Estimated by a model fitted to DFT

Mg on Zn's site next to interstitial Ga in InGaZnO4 (P2/m) (an ordered alloy) was studied in estimated HSE06, where its E$_b$ (Mg$_{Zn}^{×}$ + Ga$_{i}^{•}$ ⇌ (Mg$_{Zn}$-Ga$_{i}$)$^{•}$, isolated defects minus complex) equals 0.04 eV.
Within surrogate HSE06, an As–P defect pair (As$_{O}$–P$_{O}$) in alpha-quartz silica (P3$_2$21) is found to have an E$_b$ (Fermi level at the valence band maximum, isolated defects minus complex) of 0.41 eV.
C on N's site next to Mo on Ga's site in wurtzite GaN (P63mc) was studied in estimated HSE06, where its E$_b$ (C$_{N}$′ + Mo$_{Ga}^{••}$ ⇌ (C$_{N}$-Mo$_{Ga}$)$^{•}$, isolated defects minus complex) equals 1.67 eV.
Within surrogate HSE06, a C–Li defect pair (C$_{O}$–Li$_{i}$) in cubic yttrium oxide is found to have an E$_b$ (C$_{O}^{••••••}$ + Li$_{i}^{•}$ ⇌ (C$_{O}$-Li$_{i}$)$^{•••••••}$, isolated defects minus complex) of -1.34 eV.
A Ti–Ni defect pair (Ti$_{Ga}$–Ni$_{i}$) in GaAs (gallium arsenide) was studied in ML-predicted HSE06, where its E$_b$ (Ti$_{Ga}^{•}$ + Ni$_{i}^{×}$ ⇌ (Ti$_{Ga}$-Ni$_{i}$)$^{•}$, isolated defects minus complex) equals 0.16 eV.
An I–Na defect pair (I$_{Te}$–Na$_{Cd}$) in CdTe (cadmium telluride) was studied in ML-estimated HSE06, where its E$_b$ (neutral pair from neutral constituents, isolated defects minus complex) equals 2.13 eV.
A Te–W defect pair (Te$_{O}$–W$_{Hf}$) in monoclinic hafnium oxide was studied in ML-predicted HSE06, where its E$_b$ (neutral pair from neutral constituents, isolated defects minus complex) equals 0.87 eV.
A Ti–W defect pair (Ti$_{Hf}$–W$_{Hf}$) in monoclinic ordered Hf$_{0.5}$Zr$_{0.5}$O$_2$ (Pc) (ordered alloy) was studied in estimated HSE06, where its E$_b$ (Fermi level at the host's own trapped hole's level, isolated defects minus complex) equals 0.01 eV.
Within ML-predicted HSE06, a substitutional S dopant neighboring a substitutional vanadium dopant in diamond (carbon) is found to have an E$_b$ (Fermi level in the middle of the gap, isolated defects minus complex) of 2.38 eV.
An Al–Fe defect pair (Al$_{Si}$–Fe$_{i}$) in 4H-silicon carbide was studied in ML-HSE06, where its E$_b$ (Al$_{Si}$′ + Fe$_{i}^{•}$ ⇌ (Al$_{Si}$-Fe$_{i}$)$^{×}$, isolated defects minus complex) equals 0.78 eV.
Within ML-predicted HSE06, a Ca–Ti defect pair (Ca$_{Al}$–Ti$_{Al}$) in θ-alumina (C2/m) is found to have an E$_b$ (Ca$_{Al}$′ + Ti$_{Al}^{×}$ ⇌ (Ca$_{Al}$-Ti$_{Al}$)′, isolated defects minus complex) of 0.11 eV.
A Mo–Ti defect pair (Mo$_{Hf}$–Ti$_{Hf}$) in tetragonal HfSiO$_4$ (hafnium silicate) (I4$_1$/amd) was studied in ML-predicted HSE06, where its E$_b$ (Mo$_{Hf}^{•}$ + Ti$_{Hf}^{×}$ ⇌ (Mo$_{Hf}$-Ti$_{Hf}$)$^{•}$, isolated defects minus complex) equals -0.02 eV.
P on Ge's site next to Y on Ge's site in rutile GeO2 (P42/mnm) was studied in estimated HSE06, where its E$_b$ (P$_{Ge}^{•}$ + Y$_{Ge}^{×}$ ⇌ (P$_{Ge}$-Y$_{Ge}$)$^{•}$, isolated defects minus complex) equals 0.69 eV.
Na on B's site next to interstitial C in BN (F-43m) was studied in ML-HSE06, where its E$_b$ (Na$_{B}^{×}$ + C$_{i}^{••}$ ⇌ (Na$_{B}$-C$_{i}$)$^{••}$, isolated defects minus complex) equals 2.64 eV.
Within surrogate HSE06, a Li–O defect pair (Li$_{Si}$–O$_{i}$) in beta-silicon nitride is found to have an E$_b$ (Fermi level at the conduction band minimum, isolated defects minus complex) of -1.85 eV.
Within ML-predicted HSE06, Al on Zr's site next to As on O's site in monoclinic ZrO2 (P21/c) is found to have an E$_b$ (Fermi level at the host's own trapped hole's level, isolated defects minus complex) of 2.42 eV.